| Crystal | Symmetry | System | Theory | Remark | Result |
|---|---|---|---|---|---|
| Ti4CdB6 | #187 | - | ML-PBEsol | - | formation energy -0.88 eV per atom |
| amorphous Fe76P6B13W5 | - | - | ML-r2SCAN | a learned potential made the glass | density 8.12 g/cm³ |
| C24H20O2Rb8Se16 | P-1 | - | ML-HSE06+D3 | - | predicted band gap 2.14 eV |
| P63mc BeO (10-10)/Pmmm RbAuO2 (010) | - | - | ML-r²SCAN+rVV10 | this method failed a lab check | work of separation 0.21 J/m² |
| Er5Si3/Si (100) metal-semiconductor junction, with Mg segregated at the interface | - | - | ML-r2SCAN | - | interface energy 0.59 J/m² |
| TiCo3/4H-SiC (000-1) metal-semiconductor junction | - | - | ML-r²SCAN with HSE06 band edges | this method failed a lab check | electron barrier 1.37 eV |
| amorphous Ba63Lu37 oxide | - | - | ML-r²SCAN+rVV10 | a learned potential made the glass | formation energy -3.18 eV/atom |
| Fe6Ir7W16 | #225 | interstitial W diffusion, path: the easiest | ML-r²SCAN on a learned potential's paths | - | migration barrier 1.08 eV |
| CsZnInAs2 | #12 | (110) slab | ML-r²SCAN+rVV10 | - | surface energy 0.46 J/m² |
| CuMg2InS4 | #121 | vanadium incorporated on the In sublattice | ML-HSE06 | further charges may be stable | transition level above valence band (+1/0) 0.34 eV |
| Nb3Pt2Pd | #123 | (203) slab | ML-r2SCAN | - | surface energy 2.39 J/m² |
| ordered Zn1.5Mg1.5As2O8 | #14 | (001) slab | ML-r²SCAN+U | - | ionization energy 7.47 eV |